Approximate values from a learned model for possibly hypothetical materials (not calculations)

Formula & Symmetry & System & Method & Remark & Result \\
\hline
FeN3W & Imm2, #44 & point defect O_N & ML-r2SCAN with HSE06 band edges & further charges may be stable & transition level ε(+/0) measured down from the CBM 0.17 eV \\
CoGeTm & P63/mmc, #194 & (10-10)-oriented surface & ML-r2SCAN & - & average surface stress (fxx + fyy)/2 (positive in tension) 0.69 N/m \\